Ti4C2TeSe in Pm; ML-DFT (r2SCAN); incompressibility: 147 GPa
a-(La₀.₄₄Sc₀.₃Lu₀.₂₆)₂O₃; ML-r²SCAN+rVV10 (remark: a learned potential made the glass); ΔE_form: -3.74 eV atom⁻¹
Zr₄GaSi(101) surface in No. 124; ML-DFT (r2SCAN); surface energy γ: 1.98 J m-2
Mg2ZrSb in P4/mmm; ML-DFT (r2SCAN); estimated electronic band gap: 0.00 eV
Ca₂MgF₆(100) surface in No. 136; ML-DFT (r2SCAN); ionization energy: 8.96 eV
Na₁₀Ti₄N₁₅(332̄) surface in No. 12; ML-DFT (r2SCAN); work function: 2.59 eV
film of InSe(0001) [P6₃/mmc] on perovskite YScO₃(110); ML-r²SCAN+rVV10 (remark: this method failed a lab check); W_sep: 0.35 J m-2
Ti₃VGe₂C₂ in No. 160; ML-DFT (r2SCAN); rigidity modulus: 113 GPa